# Surrogate-model predictions for materials that may not exist

compound, space group, system, theory, isotopically pure lattice thermal conductivity [W/(m K)]
SrGa2C2, P-3m1, temp. 300 K, ML-r²SCAN, 17.1